Task: estimate the ML-HSE06+SOC result for the junction between AlAs0.125Sb0.875 and In0.125Ga0.875Sb, (110) orientation, at the in-plane lattice constant of AlAs0.1875Sb0.8125 (remark: this method failed a lab check).
Answer: electron barrier from the first layer into the second -0.3 eV

Q: What does ML-r²SCAN+rVV10 with HSE06 band edges give for Ba2NF(0001) on a Sb2Te3(0001) substrate?
A: The valence offset (film less substrate) is 0.1 eV.

Q: What does ML-DFT (r2SCAN) give for the monoclinic intermetallic Zr2Ni7 (001) surface in C2/m, #12?
A: The work function is 4.5 eV.

Q: What does ML-r²SCAN+rVV10 give for rhombohedral Mg2OTe in R3m, #160?
A: The mean lattice thermal conductivity with one isotope of each element at 300 K by the Boltzmann equation in r2SCAN is 8 W/(m K).

Q: What does ML-HSE06+SOC give for the junction between Si0.65625Ge0.34375 and Si0.5Ge0.5, (110) orientation, at the in-plane lattice constant of Ge (remark: this method failed a lab check)?
A: The electron barrier from the first layer into the second is 0.1 eV.

Task: estimate the ML-DFT (r2SCAN) result for KNa3P4O12·4H2O in Imm2 (remark: without LO-TO splitting).
Answer: top optical phonon 3698 cm-1

Q: What does ML-r²SCANh give for triclinic Bi4InNi6SbZr5 in P-1, #2?
A: The electronic permittivity is 20.

Q: What does ML-DFT (r2SCAN) give for the orthorhombic intermetallic DyNiCd2 (001) surface in Cmcm, #63?
A: The work function is 3.9 eV.

Task: estimate the ML-r²SCAN with hybrid band edges result for the a-Ta0.5Tb0.5O1.71N0.19/GaN heterojunction (remark: a learned potential made the glass; this method failed a lab check; 4f levels left out).
Answer: electron barrier 1.4 eV

Task: estimate the ML-HSE06+SOC result for the junction between In0.1875Ga0.8125P and AlP, (001) orientation, at the in-plane lattice constant of In0.1875Ga0.8125P (remark: this method failed a lab check).
Answer: hole barrier from the first layer into the second 0.6 eV

Q: What does ML-DFT (PBEsol) give for monoclinic Na2Hf3VN6 (sodium hafnium vanadium nitride) in C2/m, #12?
A: The energy of formation is -1.3 eV/atom.

Task: estimate the ML-r²SCAN+rVV10 result for the Ti2GaC(0001)/K3AuO(110) interface (remark: this method failed a lab check).
Answer: work of separation 1.1 J/m²

Q: What does ML-DFT (r2SCAN) give for La6Al3Ni7BIr2 in P-42m?
A: The bulk modulus is 84 GPa.

Q: What does ML-hybrid DFT (HSE06) give for rhombohedral CdLa6O18SeSr6 in R-3, #148?
A: The estimated band gap is 4.1 eV.

Q: What does ML-DFT (r2SCAN) give for a-Nb2O5-ZrO2 (molar ratio 38.9:61.1) (remark: a learned potential made the glass)?
A: The static dielectric constant is 23.

Task: estimate the ML-DFT (r2SCAN) result for Ca2TiFe4As4 in Pm.
Answer: plasma frequency 0.9 eV

Q: What does ML-r²SCAN+rVV10 give for a-Al0.59Hf0.41O0.8N0.6 (remark: a learned potential made the glass)?
A: The Young's modulus is 171 GPa.

Task: estimate the ML-DFT (r2SCAN) result for rhombohedral Na7ScF12 (sodium scandium fluoride) in R-3, #148 (remark: without LO-TO splitting).
Answer: top optical phonon 493 cm-1

Task: estimate the ML-hybrid DFT (HSE06) result for triclinic Ac6As2SSe5 in P1, #1.
Answer: estimated band gap 1.5 eV

Q: What does ML-r²SCAN+rVV10 give for the (112) surface plane of tetragonal CdMoS4 (cadmium molybdenum sulfide) in I4_1/a, #88?
A: The surface energy is 0.3 J/m2.

Q: What does ML-r²SCAN+rVV10 give for RbGeBr3 in R3c?
A: The mean electron mass is 0.4 m_e.

Task: estimate the ML-DFT (r2SCAN) result for a pair of Am_La and La_Am antisite defects in monoclinic LaAm5N6 (lanthanum americium nitride) in C2/m, #12 (charge: 0).
Answer: energy to exchange two nearby atoms 0.3 eV

Q: What does ML-r²SCAN+U give for orthorhombic CuMnCrO4 (copper manganese chromium oxide) in Cmcm, #63?
A: The estimated band gap is 0.2 eV.

Task: estimate the ML-DFT (r2SCAN) result for rhombohedral CaSn7P12 (calcium tin phosphide) in R-3, #148.
Answer: static permittivity 19